| formula | symmetry | system | method | remark | result |
|---|---|---|---|---|---|
| La$_2$CuGaBi | #123 | - | ML-r2SCAN+rVV10 | - | Drude plasma energy ħΩ_p 3.81 eV |
| HfN(100)/LiF(100) interface, coincidence cell 2 | - | - | ML-r2SCAN+rVV10 with HSE06 band edges | this method failed a lab check | Φ$_{Bn}$ 3.91 eV |
| Hf | #194 | isolated Pt solute atom | ML-DFT-r2SCAN | - | solution enthalpy referenced to the pure solute element -0.97 eV |
| (110) Sr$_6$Sn$_2$NF surface | #225 | - | ML-r2SCAN+rVV10 | - | work function φ 2.05 eV |
| β-Al$_{1.25}$In$_{0.25}$Ga$_{0.5}$O$_3$/β-(Al$_{0.625}$Ga$_{0.375}$)$_2$O$_3$ heterojunction, strained to β-Al$_{0.75}$In$_{0.5}$Ga$_{0.75}$O$_3$ ($\bar{2}$01) | - | - | an ML model of a dielectric-dependent hybrid with spin–orbit coupling | this method failed a lab check | valence-band edge of β-Al$_{1.25}$In$_{0.25}$Ga$_{0.5}$O$_3$ above that of β-Al$_{1.25}$Ga$_{0.75}$O$_3$ 0.12 eV |
| Cr(110)/1L-HfSe$_2$ | - | - | ML-r2SCAN+rVV10 | - | unrelaxed work of separation W$_{sep}$ 1.88 J/m2 |
| TiP$_2$Se$_7$ | #12 | - | ML-r2SCAN+rVV10 | - | ΔH$_f$ -0.42 eV/atom |
| (110) Cu(HMoO$_4$)$_2$ surface | #9 | - | ML-DFT-PBEsol | - | surface energy σ 0.25 J/m2 |
| NaBSiO$_4$ | #72 | - | ML-DFT-r2SCAN | without LO-TO splitting | highest-frequency Γ mode without LO–TO splitting 1202 1/cm |
| CuGaSnSe$_4$ | #6 | Se antisite on the Ga site | ML-r2SCAN with HSE06 band edges | further charges may be stable | donor level (+/0) above E$_v$ 0.31 eV |
| Pnma Ca2Si(011) on Cc Ga2Se3(010) | - | - | ML-r2SCAN+rVV10 with HSE06 band edges | - | valence-band edge of Ca$_2$Si above that of Ga$_2$Se$_3$ 1.28 eV |
| solid solution of sulfur in copper at a temperature of 400 K | - | - | ML-DFT-r2SCAN | - | intergranular segregation free energy -1.04 eV |
| RbAg$_2$PaBr$_8$ | #115 | - | ML-r2SCAN+rVV10 | - | ΔH$_f$ -1.22 eV/atom |
| Fm-3m SrF2(110) on I4/mcm W5Si3(101) | - | - | ML-r2SCAN+rVV10 | this method failed a lab check | interfacial work of separation 1.01 J/m2 |
| EuGa$_3$ | #194 | - | ML-DFT-r2SCAN | - | Drude plasma energy ħΩ_p 3.28 eV |
| InAsP (P fraction 0.4375)/InAlSb (In fraction 0.25) heterojunction, strained to InP (001) | - | - | ML-HSE06 with spin–orbit coupling | this method failed a lab check | conduction-band edge of In$_{0.25}$Al$_{0.75}$Sb above that of InAs$_{0.5625}$P$_{0.4375}$ 0.81 eV |
| CeYCu$_2$O$_2$S$_2$ | #99 | neutral vacant S site, sulfur-rich environment | ML-DFT-r2SCAN | - | defect formation energy 3.33 eV |
| a-(La$_2$O$_3$)$_{0.352}$(ZrO$_2$)$_{0.451}$(HfO$_2$)$_{0.141}$(P$_2$O$_5$)$_{0.056}$ | - | - | ML-r2SCAN with HSE06's shift | a learned potential made the glass; this method failed a lab check | estimated Tauc optical gap 5.30 eV |
| Pb(111)/1L-PdSe$_2$ | - | - | ML-r2SCAN+rVV10 with HSE06 band edges | this method failed a lab check | Φ$_{Bn}$ 0.66 eV |
| a-Ba$_{32}$Si$_{19}$Se$_{49}$ (at.%) | - | - | ML-r2SCAN with HSE06's shift | a learned potential made the glass; this method failed a lab check | estimated Tauc optical gap 2.70 eV |
| Na$_2$TeBr$_6$ | #148 | - | ML-r2SCAN+rVV10 | - | B$_0$ 14.2 GPa |
| Ti$_4$GeB$_2$Bi$_2$ | #187 | - | ML-DFT-r2SCAN | - | ρ(300 K) 26.4 uOhm cm |
| Rb7CaLu2B15O30 | R32 | - | ML-DFT-r2SCAN | - | m$_e$* 0.60 mₑ |
| NbSe$_2$/1L-HfSe$_2$ | - | - | ML-r2SCAN+rVV10 | - | unrelaxed work of separation W$_{sep}$ 0.26 J/m2 |